Estimated by a model fitted to DFT

wurtzite BeO, silicon at a beryllium site beside magnesium substituting for beryllium
functional: ML-predicted HSE06
remark: shallow levels aren't counted
ε(-2/-4) measured down from the conduction band edge: 0.34 eV

Hf0.5Zr0.5O2 in hafnia's polar orthorhombic form, with Hf and Zr in alternate (001) planes, Fe on Hf's site next to La on Hf's site
functional: ML-HSE06
remark: shallow levels aren't counted
CBM-referenced depth of ε(+2/+1): 5.18 eV

diamond cubic Si [Fd-3m], extra, interstitial chlorine atom paired with a lithium atom at an interstitial site
functional: estimated HSE06
remark: shallow levels aren't counted
ε(+2/+1) measured down from the conduction band edge: 0.47 eV

hexagonal La2O3 [P-3m1], Cu_i defect and a single Cr interstitial on neighbouring sites
functional: ML-estimated HSE06
remark: shallow levels aren't counted
distance of the +4/+3 level below the conduction band: 3.6 eV

alpha-Al2O3 [R-3c], interstitial Fe beside As in place of one Al atom
functional: surrogate HSE06
remark: shallow levels aren't counted
transition level below conduction band (+3/+2): 5.39 eV

α-quartz SiO2 [P3221], vacancy of O next to interstitial H
functional: ML-estimated HSE06
remark: shallow levels aren't counted
transition level below conduction band (+3/+1): 6.48 eV

zircon-type ZrSiO4, nearest-neighbor pair of a H atom at an interstitial site and Be in place of one Si atom
functional: estimated HSE06
remark: shallow levels aren't counted
ε(+2/+1) measured down from the conduction band edge: 6.38 eV

rhombohedral LaAlO3, Ti_La-H_i complex
functional: ML-HSE06
remark: shallow levels aren't counted
energy of the +1/0 transition below the conduction band bottom: 1.41 eV

β-Ga2O3, H_i interstitial beside Ba substituting for Ga
functional: ML-estimated HSE06
remark: shallow levels aren't counted
CBM-referenced depth of ε(+1/0): 3.23 eV

litharge-type SnO, Si_Sn substitution beside In on the Sn site
functional: estimated HSE06
remark: shallow levels aren't counted
transition level below conduction band (0/-1): 0.54 eV

zinc-blende InP, Ga_In-Mo_In complex
functional: surrogate HSE06
remark: shallow levels aren't counted
+3/+2 level below the conduction band minimum: 1.13 eV

rutile SnO2, substitutional N on the O site directly beside interstitial Co
functional: estimated HSE06
remark: shallow levels aren't counted
charge transition level (+1/0) below the conduction band minimum: 0.22 eV